Estimated by a model fitted to DFT

film of Zr₂Ni(110) on HfGe₂(010) by ML-estimated r2SCAN+rVV10 → ideal work of separation (W_sep) 3.76 J/m2